# Approximate values from a learned model for known or invented materials

With ML-r2SCAN+rVV10, we obtain for Rb7SrGe7HCl22 (space group No. 62) a hole mass of 2.16 m_e.

Calculations on BaRaSrIn2As4 (space group No. 12) with ML-r2SCAN+rVV10 yield a hole mass of 0.48 m_e.

Calculations on Li3AuAl4Te8 (space group No. 7) with ML-r²SCAN yield a hole mass of 0.98 m_e.

Calculations on KLi2CeSb2 (space group P-3m1) with ML-r²SCAN yield a hole mass of 3.00 m_e.

With ML-r2SCAN+rVV10, we obtain for Li2TlCa4InO8 (space group No. 2) a hole mass of 2.36 m_e.

With ML-r2SCAN+U+rVV10, we obtain for Mn3GeCl8 (space group No. 166) a hole mass of 3.5 m_e.

With ML-r2SCAN+rVV10, we obtain for NaTc12Cl25 (space group No. 2) a hole mass of 13.6 m_e.

With ML-r²SCAN, we obtain for Fe5Co3Mo6O21 (space group No. 141) a hole mass of 10.8 m_e.

With ML-r2SCAN+rVV10, we obtain for Ca2GeTe2Se2 (space group P21/m) a hole mass of 0.45 m_e.

With ML-r2SCAN+U, we obtain for Al3Cl2F4 (space group No. 12) a hole mass of 1.52 m_e.

With ML-r2SCAN+rVV10, we obtain for KCoRhSe3 (space group No. 11) a hole mass of 3.04 m_e.

With ML-r²SCAN, we obtain for Ba5Hf2O10 (space group No. 20) a hole mass of 5.0 m_e.

Calculations on GeInBrF2 (space group P21/m) with ML-r2SCAN+rVV10 yield a hole mass of 1.04 m_e.

Calculations on KNa2ZnF5 (space group No. 71) with ML-r²SCAN yield a hole mass of 2.56 m_e.

With ML-r²SCAN, we obtain for RbClO2 (space group No. 63) a hole mass of 2.66 m_e.

With ML-r2SCAN+U+rVV10, we obtain for K3CoCl5 (space group No. 62) a hole mass of 12.5 m_e.